# Estimates from a network trained on simulations for real and hypothetical materials

compound, symmetry, functional, predicted band gap [eV]
orthorhombic Ba₃Sb₂, Pnma, ML-r2SCAN+rVV10, 0.9
hexagonal Nb₂Mn₃Ni, P6₃/mmc, ML-r²SCAN, 0.0